BiO₃Sn in C2/m, (101̄)-oriented surface
functional: ML-r2SCAN
ionization energy: 4.61 eV

BaNdO₄Sc in I4mm, (110)-oriented surface
functional: ML-r2SCAN
remark: 4f levels left out
ionization energy: 5.34 eV

F₁₄K₅Sc₃ in P4/mnc, (211)-oriented surface
functional: ML-r2SCAN
ionization energy: 7.57 eV

Al₂S₃ in R3m, (011̄5)-oriented surface
functional: ML-r2SCAN
ionization energy: 6.61 eV

CuPN2 in I-42d, (110) surface
functional: ML-r2SCAN
ionization energy: 5.28 eV

InLaO₃ in P6₃/mmc, (101̄0)-oriented surface
functional: ML-r2SCAN
ionization energy: 5.42 eV

CFLaN₂ in Cmcm, (001)-oriented surface
functional: ML-r2SCAN
ionization energy: 5.43 eV

GaO₄Tc in P2/c, (111̄)-oriented surface
functional: ML-r2SCAN
ionization energy: 6.18 eV

S₁₆W₉ in Cmcm, (101)-oriented surface
functional: ML-r²SCAN+rVV10
ionization energy: 5.28 eV

Sn(AsO4)Br in C2/c, (110) surface
functional: ML-r2SCAN
ionization energy: 7.91 eV

Fe₂LiNaO₁₂Si₄ in C2, (001)-oriented surface
functional: ML-r²SCAN+U
ionization energy: 5.65 eV

Rb6Ca4Br7Cl7 in C2/m, (80-1) surface
functional: ML-r2SCAN
ionization energy: 6.38 eV

NbO₃Rb in R3̄, (0001)-oriented surface
functional: ML-r2SCAN
ionization energy: 3.75 eV

LiBa2CuAs2 in Pmmn, (001) surface
functional: ML-r²SCAN+rVV10
ionization energy: 1.91 eV

DyO₆Tm₃ in Ibca, (001)-oriented surface
functional: ML-r2SCAN
remark: 4f levels left out
ionization energy: 4.97 eV

TiGe4O10 in P-421m, (001) surface
functional: ML-r2SCAN
ionization energy: 7.77 eV